zinc lanthanum rhenium nitride (ZnLaReN4) (P21/m) by ML-r2SCAN -> r2SCAN gap without the coupling 2.3 eV
CaLi2GeSeS3 (Cm) by ML-r2SCAN -> r2SCAN gap without the coupling 2.5 eV
Cs2Ba2SbP (P4mm) by ML-r2SCAN -> r2SCAN gap without the coupling 1.2 eV
AgAsO3 (R-3) by ML-r2SCAN -> r2SCAN gap without the coupling 1.0 eV
magnesium tin fluoride (Mg2SnF5) (P4/nmm) by ML-r2SCAN -> r2SCAN gap without the coupling 1.4 eV
Rb2SnSeS2 (C2/m) by ML-r2SCAN -> r2SCAN gap without the coupling 2.4 eV
Ca6In2Ag2Se7S3 (Cc) by ML-r2SCAN -> r2SCAN gap without the coupling 1.6 eV
Ga2Te5 (I4/m) by ML-r2SCAN -> r2SCAN gap without the coupling 1.2 eV
Na2B2O7 (C2/c) by ML-r2SCAN -> r2SCAN gap without the coupling 4.1 eV
C9H15NOS (P-1) by ML-r2SCAN -> r2SCAN gap without the coupling 3.8 eV
C14H18N4Sc4Se2 (P-1) by ML-r2SCAN -> r2SCAN gap without the coupling 2.4 eV
TaCuCCl9F (P31m) by ML-r2SCAN -> r2SCAN gap without the coupling 1.9 eV
BaSrMgSbP (Cmc21) by ML-r2SCAN -> r2SCAN gap without the coupling 1.1 eV
W2O4(P2O7) (Pnma) by ML-r2SCAN -> r2SCAN gap without the coupling 2.9 eV
cesium erbium actinium oxide (Cs2ErAcO4) (P2/m) by ML-r2SCAN (remark: 4f levels left out) -> r2SCAN gap without the coupling 2.6 eV
HfZrSn2O6 (R3m) by ML-r2SCAN -> r2SCAN gap without the coupling 2.6 eV
LiCu2PS4 (Pmn21) by ML-r2SCAN -> r2SCAN gap without the coupling 1.9 eV
manganese mercury iodide (Mn2HgI4) (P-42m) by ML-r2SCAN -> r2SCAN gap without the coupling 2.3 eV
cesium thallium chromium oxide (Cs3TlCr2O8) (P-3m1) by ML-r2SCAN -> r2SCAN gap without the coupling 2.8 eV
RbLu(SeO4)2 (P-3) by ML-r2SCAN -> r2SCAN gap without the coupling 4.8 eV
C18H18Br2F4N2Mo (P-1) by ML-r2SCAN -> r2SCAN gap without the coupling 1.6 eV
KNaWO2F4 (P4/nmm) by ML-r2SCAN -> r2SCAN gap without the coupling 2.8 eV
Y5H6ClS3O2 (P-1) by ML-r2SCAN -> r2SCAN gap without the coupling 2.7 eV
hydrogen sulphide (Pn-3m) by ML-r2SCAN -> r2SCAN gap without the coupling 4.9 eV